Within ML-r²SCAN+rVV10, melt-quenched amorphous Nb–Te–S (40 at.% Nb, 17 at.% Te and 43 at.% S) (remark: a learned potential made the glass) is found to have a formation energy of -0.70 eV/atom.
Within ML-DFT-r2SCAN, amorphous Si59Al34Ta7 oxide (remark: a learned potential made the glass) is found to have a predicted gap with tail states of 4.22 eV.